According to ML-r²SCAN, orthorhombic Tb2MgNi6Al7In2 in Cmmm has an electron-phonon resistivity at 300 K of 14.5 μΩ cm.